Estimates, from a fitted model

ML-estimated energy gap [eV]:
Rb-Pd compound RbPd | 1.6
zinc tungsten molybdenum sulfide (ZnW0.6Mo0.4S4) | 2.1
manganese zinc oxide (Mn0.83Zn0.17O) | 3.4
lithium gallium lutetium telluride (LiGa0.39Lu0.61Te2) | 1.3
K0.98Cs0.02Br [Fm-3m] | 7.2
lanthanum cobalt gallium oxide (LaCo0.04Ga0.96O3) | 3.5
BaSH | 3.2
vanadium molybdenum oxide (V0.93Mo0.07O2) | 0.75
NiS0.1Se0.9 | 0.17
CdFO2Sb | 3.4
P0.7As0.3 | 0.18
Hg2H3Cl | 3.9
Sr1.52La0.48RhO4 | 1.0
K3La3Si2W6O28 | 4.0
YCsSiS4 | 3.8
Br7Sb6 | 1.3